Machine-learning estimates, not calculations

## InGaZnO4 (P2/m), S on O's site next to W on In's site, an ordered alloy
ML-estimated HSE06 results
binding energy (> 0 is attractive) for S_O^0 + W_In^3+ ⇌ (S_O-W_In)^3+: 0.02 eV

## bixbyite Y2O3, F_O–Li_i
estimated HSE06 results
remark: shallow levels aren't counted
transition level ε(0/1-) measured from the VBM: 5.61 eV

## orthorhombic Si2N2O (Cmc21), Vac_N-mediated C_N diffusion, 2- charge state
ML-estimated r2SCAN results
migration barrier: 4.47 eV

## α-quartz SiO2 (P3221), Ga on O's site next to Zr on Si's site
ML-HSE06 results
remark: shallow levels aren't counted
transition level ε(4+/3+) measured from the VBM: 0.73 eV

## 4H-SiC (P63mc), Sb_C–Sc_Si
estimated HSE06 results
binding energy (> 0 is attractive) for Sb_C^2+ + Sc_Si^0 + h⁺ ⇌ (Sb_C-Sc_Si)^3+: 1.27 eV

## zinc-blende ZnS (F-43m), Mo hopping between interstitial positions, 4+ charge state
ML-estimated HSE06 results
migration barrier: 1.51 eV

## monoclinic HfO2, Ni_Hf–Si_Hf
ML-estimated HSE06 results
binding energy (> 0 is attractive) for Fermi energy at the conduction band edge: -0.46 eV

## Si, P_Si–Co_i
ML-predicted HSE06 results
binding energy (> 0 is attractive) for P_Si^1+ + Co_i^1+ ⇌ (P_Si-Co_i)^2+: -0.53 eV

## Ge, Se_Ge–Ta_Ge
ML-HSE06 results
binding energy (> 0 is attractive) for Se_Ge^2+ + Ta_Ge^1+ ⇌ (Se_Ge-Ta_Ge)^3+: -0.39 eV

## magnesium oxide MgO, Sb_Mg–Zr_Mg
surrogate HSE06 results
binding energy (> 0 is attractive) for neutral pair from neutral constituents: 1.41 eV

## aluminum nitride AlN, Hf hopping between interstitial positions, 1+ charge state
ML-predicted r2SCAN results
migration barrier: 1.75 eV

## alpha-Al2O3 (R-3c), Co_i–Ni_i
ML-estimated HSE06 results
remark: shallow levels aren't counted
transition level ε(5+/4+) measured down from the CBM: 7.77 eV

## rhombohedral LaAlO3 (R-3c), interstitial Be adjacent to interstitial vanadium
ML-HSE06 results
binding energy (> 0 is attractive) for neutral pair from neutral constituents: 0.94 eV

## β-Si3N4 (P63/m), Se_N–Si_N
surrogate HSE06 results
binding energy (> 0 is attractive) for Fermi energy at mid-gap: 0.15 eV

## bixbyite In2O3 (Ia-3), Y_In–Vac_O
surrogate HSE06 results
binding energy (> 0 is attractive) for Y_In^0 + Vac_O^2+ ⇌ (Y_In-Vac_O)^2+: -0.14 eV

## zinc-blende GaSb (F-43m), Cu on Ga's site next to Ge on Ga's site
ML-HSE06 results
binding energy (> 0 is attractive) for Cu_Ga^1- + Ge_Ga^1+ ⇌ (Cu_Ga-Ge_Ga)^0: 0.28 eV